orthorhombic Ga1 S4 Sc1 Zn1 in Pnma / ML-r2SCAN / mh 0.9 m_0
orthorhombic yttrium sesquisulfide (Y2S3) in Fddd, S vacancy defect / ML-r2SCAN with HSE06 band edges (remark: further charges may be stable) / (+/0) charge transition level above the VBM 2.5 eV
orthorhombic Mg1 Ni4 S5 in C222_1 / ML-r2SCAN and r2SCAN+rVV10 / εs 12
amorphous Si68B23Mg9 oxynitride with 37% N / ML-r2SCAN (remark: a learned potential made the glass) / static dielectric constant ε0 5.7
tetragonal cadmium germanium nitride (CdGeN2) in I-42d, N vacancy defect / ML-DD-RSH-CAM (remark: further charges may be stable) / (0/-) charge transition level above the VBM 2.6 eV
amorphous Zr0.68Y0.32O1.34N0.33 / ML-r2SCAN (remark: a learned potential made the glass) / static dielectric constant ε0 24
amorphous Ti0.9Mg0.1O1.9/Ge interface / ML-r2SCAN with hybrid band edges (remark: a learned potential made the glass; this method failed a lab check) / conduction band offset ΔEc (positive if lower in Ge) 1.2 eV
amorphous Cu84Si16 (mass density 1.823 g cm⁻³) / ML-r2SCAN+rVV10 (remark: a learned potential made the glass) / energy of formation 0.1 eV atom⁻¹
Ba4H6O in P63mc / ML-r2SCAN / enthalpy of formation -1.0 eV atom⁻¹
monoclinic La8 N1 Na7 S14 in Cm / ML-r2SCAN / average linear thermal expansion coefficient at 300 K 16 ppm/K
O in Ni at 500 K / ML-r2SCAN / ΔG_seg at grain boundaries -1.3 eV
monoclinic Ba2 O1 P2 Zn2 in C2/m / ML-r2SCAN (remark: without LO-TO splitting) / highest phonon wavenumber at q = 0 (without LO–TO splitting) 428 cm-1
amorphous SiO2/HfO2 with an oxide layer of 75% Mg and 25% Sc / ML-r2SCAN (remark: a learned potential made the glass; this method failed a lab check; the HfO2 is largely crystalline) / threshold voltage shift ΔVth -0.31 V
amorphous Si50Sr33Y17 oxynitride with 15% N / ML-r2SCAN (remark: a learned potential made the glass) / ΔEf -2.9 eV atom⁻¹
rhombohedral Nd2 O6 Si1 Zn1 in R-3 / ML-r2SCAN (remark: 4f levels left out) / predicted electronic band gap 4.6 eV
Rb2CdSnTe4 in I-42m / ML-r2SCAN / G 10 GPa
trigonal Pr2O2S(01-11) covered by cubic LaSn3(110) / ML-r2SCAN+rVV10 with HSE06 band edges (remark: this method failed a lab check; 4f levels left out) / Ec − EF at the interface 0.9 eV
monoclinic Al4 O12 Zr3 in C2 / ML-r2SCAN / high-frequency dielectric constant ε∞ (r2SCAN) 4.1
orthorhombic BaSiO3(001)/orthorhombic CaZrO3(010) / ML-r2SCAN+rVV10 with HSE06 band edges / valence band offset ΔEv (positive if lower in CaZrO3) -0.6 eV
Pt2Ge/Si(100), with segregated Pt / ML-r2SCAN / energy per unit interface area -0.5 J/m^2
Mg3ZnO4 in P4/mmm, F on O's site / ML-HSE06 (remark: further charges may be stable) / (+/0) charge transition level above the VBM 4.5 eV
hexagonal Hf(10-10)/cubic GaAs(110) junction / ML-r2SCAN+rVV10 (remark: this method failed a lab check) / ideal work of separation 2.7 J/m^2
CsKSn2P2 in P1 / ML-HSE06 / predicted electronic band gap 1.5 eV
Ba3Ca16Co2Si2Sb6N12 in P-1, (101) surface / ML-r2SCAN / ionization potential 2.7 eV
cubic S16 Sn1 Ti9 in Pm-3m / ML-r2SCAN (remark: without LO-TO splitting) / highest phonon wavenumber at q = 0 (without LO–TO splitting) 385 cm-1
cubic TiN(100)/trigonal Zr5Te6(11-20) junction, fit 2 / ML-r2SCAN+rVV10 (remark: this method failed a lab check) / ideal work of separation 1.2 J/m^2
TiCF7 in P2 / ML-r2SCAN+U / mh 24 m_0
orthorhombic Bi1 Ge1 Hf2 Pt3 Sc1 Sn1 in Imm2 / ML-r2SCAN / K0 137 GPa
In0.8125Ga0.1875As0.6875P0.3125/AlAsSb (Sb content 31.25%) heterostructure grown on InAs0.8125Sb0.1875(001) / ML-HSE06+SOC (remark: this method failed a lab check) / conduction band offset ΔEc (positive if lower in In0.8125Ga0.1875As0.6875P0.3125) 0.8 eV
orthorhombic Rh6 Ru9 Th5 in Pnma / ML-HSE06 / predicted electronic band gap 0.0 eV
monoclinic F8 Nb1 O2 Tc1 in P2_1/c / ML-r2SCAN+rVV10 / enthalpy of formation -2.7 eV atom⁻¹
LaScO3/BiAlO3 on SrTiO3(001) / an ML model of a dielectric-dependent hybrid+SOC (remark: this method failed a lab check) / conduction band offset ΔEc (positive if lower in LaScO3) -2.8 eV